Machine-learning estimates for materials that may not exist (not simulated directly).

With ML-DFT (r2SCAN), we obtain for hexagonal In6La2Sr (P6/mmm, hexagonal) a largest intraband plasma frequency of 4.4 eV.
Calculations on monoclinic MnN4Pd (P2/m, monoclinic) with ML-DFT (r2SCAN) yield a largest intraband plasma frequency of 3.3 eV.
With ML-DFT (r2SCAN), we obtain for Sc2HfZn3 (P4/mmm) a largest intraband plasma frequency of 3.7 eV.
With ML-r2SCAN+rVV10, we obtain for rhombohedral NbSe (R-3m, rhombohedral) a largest intraband plasma frequency of 2.4 eV.